Rough figures, taken from calculations and perturbed at random

## 4H-SiC, single Si atom replacing C paired with N substituting for C at nearest-neighbour distance
approximate HSE06 results
remark: at or just beyond a band edge in HSE06
transition level above valence band (+2/+1): -0.24 eV

## monoclinic HfO2, Sc_Hf-Sn_Hf complex
approximate HSE06 results
ε(-1/-3) − E_V: 4.58 eV

## alpha-Al2O3 (R-3c), first-neighbour pair formed by the O monovacancy and La at a site normally held by Al
approximate HSE06 results
binding energy associated with La_Al(0) + v_O(-1) → La_Al–v_O(-1): 1.84 eV

## wurtzite GaN, single In atom replacing Ga in the first coordination shell of the Cd-on-Ga substitution
approximate HSE06 results
location of ε(+1/0) above the valence band edge: 0.32 eV